Estimates, from a fitted model

For each compound: ML-estimated lattice constant a [nm]; ML-estimated ΔH_f [eV/atom]; ML-estimated Debye temperature [K]; ML-estimated bulk modulus B [gigapascals]; ML-estimated thermal conductivity κ [W/(m K)]
Fd-3m Cr<sub>2</sub>SnO<sub>4</sub>: 0.896 -2.1 387 139 4.2
P213 Sn(WO4)2: 0.950 -2.1 311 74 4.2
Fd-3m Li<sub>2</sub>Mn<sub>2.39</sub>Ni<sub>1.61</sub>O<sub>8</sub>: 0.820 -1.8 493 125 3.8
R-3c La<sub>2</sub>Al<sub>0.9</sub>Sc<sub>0.1</sub>CrO<sub>6</sub>: 0.5976 -3.4 527 180 3.7
P6<sub>3</sub>/mmc Cs<sub>2.99</sub>Rb<sub>0.01</sub>W<sub>2</sub>Cl<sub>9</sub>: 0.804 -1.6 147 15.2 1.0
R-3 NiC(BO<sub>3</sub>)<sub>2</sub>: 0.4810 -2.0 697 124 7.5
I4/mmm YRh<sub>0.06</sub>Si<sub>2</sub>Ru<sub>1.94</sub>: 0.4118 -0.9 381 147 29
R-3 BaV<sub>2</sub>Zn<sub>2</sub>O<sub>8</sub>: 0.6100 -2.5 346 63 1.8
Fm-3m Ba<sub>19</sub>Ag<sub>8</sub>Sb<sub>7</sub>: 0.916 -0.70 146 24.5 0.60
P4/nmm KCdAs: 0.4544 -0.51 222 31.3 2.3
I4/mmm Al<sub>12</sub>Pt: 0.773 -0.23 436 91 55
Fm-3m LiNbCl<sub>6</sub>: 0.772 -1.6 208 13.6 1.0
P-3m1 PrCuBeP<sub>2</sub>: 0.3921 -0.9 401 92 3.3
Pm-3m Ca<sub>2</sub>LiLaTi<sub>4</sub>O<sub>12</sub>: 0.4107 -3.4 600 166 2.4
P63mc Co0.01Be0.99O: 0.2972 -3.1 1230 224 170
R-3m Dy<sub>2</sub>Al<sub>6</sub>Si<sub>4</sub>Rh: 0.4102 -0.55 417 94 22
R-3 Nd<sub>3</sub>Cu<sub>9</sub>H<sub>19</sub>O<sub>19</sub>F<sub>8</sub>: 0.814 -1.6 413 66 2.0
Pm-3m Nb<sub>0.9</sub>La<sub>0.1</sub>Fe: 0.5626 -0.09 367 180 7.1
I-42m Zn<sub>0.52</sub>Fe<sub>0.48</sub>Cu<sub>2</sub>GeSe<sub>4</sub>: 0.5690 -0.39 255 66 2.2
P4/mbm Mn<sub>3</sub>B<sub>2</sub>: 0.5465 -0.38 703 216 21
I-43d Ca3.7Tm0.3Bi3: 1.023 -1.0 186 41.8 0.73
R-3 PbS<sub>6</sub>O<sub>13</sub>: 1.138 -1.2 234 19.2 1.4
P6<sub>1</sub> Li<sub>2</sub>NiH<sub>2</sub>SC<sub>4</sub>N<sub>4</sub>: 0.957 -0.15 321 21.7 2.1
I4/mmm YTi<sub>2</sub>Al<sub>4</sub>: 0.664 -0.48 503 96 20
R-3m Li3Cu2: 0.4153 -0.03 300 36.0 100
R3 TlCdN<sub>3</sub>Te<sub>0.24</sub>O<sub>5.76</sub>: 0.876 -0.45 212 33.7 1.1
R-3m Zr<sub>0.07</sub>Y<sub>0.93</sub>: 0.651 -0.08 233 42.9 5.5
P4/mbm Zr2FeOs5C1.84Se0.16: 0.932 -0.36 369 299 10
P4/nmm MgGe<sub>2</sub>Be<sub>2</sub>: 0.3955 -0.12 456 77 18
Pm-3m Si3Pb: 0.4409 0.31 265 71 22
P6/mmm BrCo<sub>0.9</sub>Cu<sub>3.1</sub>B: 0.4762 -0.15 283 94 18
Fm-3m Cs2NaAuF6: 0.850 -2.3 210 32.0 0.9